Note: every value here is a machine-learned estimate of the named method's result; none was calculated or measured. Some random noise has been added.

For Pt(001) on ZrO2(001) (tetragonal zirconia type) with a sheet density of 1.5e14 O atoms per cm² where the two meet (remark: not checked against measurements), we find the ML-r2SCAN meta-GGA separation energy per unit area (after relaxation, impurity kept on the side that minimizes the energy) to be about 1.0 J/m^2.
The ML-r2SCAN meta-GGA number for the interfacial segregation energy (energy at the preferred interface site, taking the semiconductor interior as zero) of an interstitial Ta atom at the Si(001) face beneath a layer of Ta2Si (CuAl2 type) (remark: an idealized interface) is -2.4 eV.
Going by ML-r2SCAN meta-GGA, the segregation energy (energy change on moving the dopant from inside the semiconductor to its most stable interface site) for an interface between Ir2Si (Co2Si type) and SiGe(001) containing substitutional Be on the Si site (remark: an idealized interface) should be -1.2 eV.
The ML-r2SCAN meta-GGA value of the segregation energy (final minus initial energy as the dopant leaves the semiconductor interior for the best interface site) for a substitutional B atom at the interface of Ni3Ge on Si(001) (remark: an idealized interface) is -1.1 eV.
For C incorporated on the O sublattice next to Br incorporated on the O sublattice in hafnon (HfSiO₄), the association energy (energy cost of separating the pair) for neutral defects at the ML-HSE06 hybrid DFT level of theory is 3.8 eV.
The relaxed adhesion energy (work per area to split the interface, minimized over which surface keeps the impurity) that ML-r2SCAN+rVV10 assigns to Pd(001) on C-terminated tungsten carbide-structured WC(0001) with Cl at 1/3 monolayer coverage trapped beneath the film (remark: this method has passed no lab check, and failed one on pairs that react) is 2.2 J/m^2.
At the ML-r2SCAN+rVV10 level, the relaxed work of adhesion for Tl(0001) in contact with ruthenium diboride-structured OsB2(110) across an interface containing 7.5e14 Cl atoms per square centimetre (remark: this method has passed no lab check, and failed one on pairs that react) is 0.4 J/m^2.
Checked the ML-r2SCAN meta-GGA impurity-modified work of separation for an overlayer of CuZn(110) on Zr-terminated 211 MAX-structured Zr2SnC(0001) with 7.1 atoms/nm² of Mg at the buried interface (remark: not checked against measurements) and got 2.17 J/m^2.
Turning to the Te–Sn complex (TeGe–SnGe) in diamond-cubic germanium, the ML-HSE06 hybrid DFT binding energy (neutral defects, positive means attraction) amounts to about 0.6 eV.
The relaxed separation work obtained with ML-r2SCAN+rVV10 for an overlayer of Ag(111) on sinoite-structured Si2N2O(010) with 8.1 atoms/nm² of F at the buried interface (remark: this method failed its lab check) is 1.8 J/m^2.
The entry for an As–Zr defect pair (AsSb–ZrGa) in GaSb-I records the ML-HSE06 hybrid DFT complex binding energy for neutral pair from neutral constituents (energy released on pairing) as about 0.67 eV.
ML-HSE06 hybrid DFT | the Agᵢ–Oᵢ pair in Si | binding energy of the complex for neutral pair from neutral constituents (energy cost of separating the pair) | about 0.4 eV
The value we adopt for the ML-HSE06 hybrid DFT binding energy (positive if they attract) (between neutral defects) of the barium-aluminum pair ($\mathrm{Ba_{Ge}}$–$\mathrm{Al_{Ge}}$) in diamond-cubic Ge is about 0.5 eV.
[ML-r2SCAN+rVV10] The relaxed work of separation (cost per unit area of detaching the film, with the impurity on the more favourable face) for a film of Ni(111) on Si3N4(0001) (α-silicon nitride type) with 5.8e14 atoms/cm² of N at the interface (remark: this method failed its lab check) is 1.74 J/m^2.
The ML-r2SCAN meta-GGA value of the segregation energy (minimum dopant energy over interface sites minus its energy within the semiconductor) for the Ti interstitial sitting between the AuGa film and the SiGe(001) surface (remark: an idealized interface) is about -1.7 eV.
